Machine-learning estimates, not calculations

crystal & theory & remark & W_sep [J/m²] \\
\hline
YPtSb(100)/HoNiSb(110) & surrogate r2SCAN+rVV10 & - & 1.8 \\
Cs2TeBr6(100)/LiF(100) & surrogate r2SCAN+rVV10 & - & 0.1 \\
Hf5Te4(110)/ScRh3(100) & surrogate r2SCAN+rVV10 & - & 2.8 \\
SnSe2(0001)/Bi2Te2Se(0001) & surrogate r2SCAN+rVV10 & - & 0.2 \\
LaOF(100)/KBr(110) & surrogate r2SCAN+rVV10 & - & 0.4 \\
P63mc CdBr2(0001) [4H polytype] on C2/c ZnSiO3(100) & surrogate r2SCAN+rVV10 & - & 0.3 \\
Fm-3m ThN(100) on P63mc CdSe(11-20) & surrogate r2SCAN+rVV10 & this method failed a lab check: work of separation & 1.2 \\
Fm-3m TbAs(100) on Fm-3m TiC(100) & surrogate r2SCAN+rVV10 & - & 1.2 \\